Estimates for ideal, clean interfaces

{"compound": "cubic HfC(100) on cubic TbHg(110)", "method": "estimated r²SCAN+rVV10", "work of separation [J/m²]": 2.09}
{"compound": "tetragonal Mo₂N(001) on 3C-Ag(100)", "method": "estimated r²SCAN+rVV10", "work of separation [J/m²]": 2.41}
{"compound": "orthorhombic Ag₂BaSnSe₄(010) on orthorhombic Ag₂O₃(110)", "method": "estimated r²SCAN+rVV10", "work of separation [J/m²]": 1.7}
{"compound": "tetragonal Sr₄As₂O(001) on cubic SiC₂N₄(100)", "method": "estimated r²SCAN+rVV10", "work of separation [J/m²]": 0.77}
{"compound": "Co(0001) coating on Ti-terminated 211 MAX-structured Ti₂SnC(0001)", "method": "estimated r²SCAN+rVV10", "remark": "this method has passed no lab check, and failed one on pairs that react", "work of separation [J/m²]": 4.88}
{"compound": "I4/mmm HfH2(112) on I4/mmm TiAl3(001)", "method": "estimated r²SCAN+rVV10", "work of separation [J/m²]": 2.44}
{"compound": "L12 NbRh₃(100) on cubic KCl(100)", "method": "estimated r²SCAN+rVV10", "remark": "this method failed a lab check: work of separation", "work of separation [J/m²]": 0.6}
{"compound": "P63/mmc Ti2AlC(0001) on Pnma ZrGe(001)", "method": "estimated r²SCAN+rVV10", "work of separation [J/m²]": 3.6}
{"compound": "cubic ZrO₂(110) on rhombohedral RbIO₃(112̄0)", "method": "estimated r²SCAN+rVV10", "work of separation [J/m²]": 1.27}
{"compound": "full-Heusler Co₂MnGe(100) on tetragonal FePt(101)", "method": "estimated r²SCAN+rVV10", "work of separation [J/m²]": 4.37}
{"compound": "Os(0001) coating on aluminium diboride-structured MgB₂(101̄1)", "method": "estimated r²SCAN+rVV10", "remark": "this method has passed no lab check, and failed one on pairs that react", "work of separation [J/m²]": 3.83}
{"compound": "Pm-3m SrTiO3(100) on Fm-3m HoN(100)", "method": "estimated r²SCAN+rVV10", "work of separation [J/m²]": 1.56}
{"compound": "cubic La(111) on C49 ZrSi₂(010)", "method": "estimated r²SCAN+rVV10", "work of separation [J/m²]": 3.31}
{"compound": "MgCu2-type HfMo₂(110) on marcasite-type NiSb₂(110)", "method": "estimated r²SCAN+rVV10", "work of separation [J/m²]": 3.76}
{"compound": "Co2Si-type Ni₂Ge(100) on orthorhombic NiGe(001)", "method": "estimated r²SCAN+rVV10", "work of separation [J/m²]": 2.41}
{"compound": "Cmcm ZrSi2(021) on Cmcm Pd3S(001)", "method": "estimated r²SCAN+rVV10", "work of separation [J/m²]": 2.9}